Compound & Symmetry & System & Theory & Remark & Result \\
\hline
orthorhombic Zn$_2$BeS$_3$ & #36 & Cl$_{\mathrm{S}}$ & an ML model of the study of a defect (r2SCAN, against HSE06's band edges) & further charges may be stable & defect formation energy E$_f$ (E$_F$ at midgap, most favorable chemical potentials) 0.7 eV \\
hexagonal magnesium monoxide & #186 & O$_{\mathrm{i}}$, at the chemical potential limit most favorable to the defect & ML-r2SCAN with HSE06 band edges & further charges may be stable & formation energy for E$_F$ in the middle of the band gap 2.8 eV \\
monoclinic SnSi$_2$O$_6$ & #15 & F$_{\mathrm{O}}$, at the chemical potential limit most favorable to the defect & ML-r2SCAN with HSE06 band edges & further charges may be stable & formation energy for E$_F$ in the middle of the band gap 0.2 eV \\
hexagonal Mg$_2$Ti$_3$O$_8$ & #186 & Be$_{\mathrm{Mg}}$, at the chemical potential limit most favorable to the defect & ML-r2SCAN with HSE06 band edges & further charges may be stable & formation energy for E$_F$ in the middle of the band gap 0.4 eV \\